| crystal | space group | theory | electronic permittivity |
|---|---|---|---|
| Fr3Na6Np4W2Cl27 | P63/mmc | ML-HSE06 | 2.97 |
| Ag2ZnGeTe4 | I-4 | ML-r2SCAN | 11.8 |
| NaFe(SO4)2 | C2/m, #12 | ML-r²SCAN+U and HSE06 | 2.82 |
| MgFeP2O7 | P31c, #159 | ML-HSE06 | 2.70 |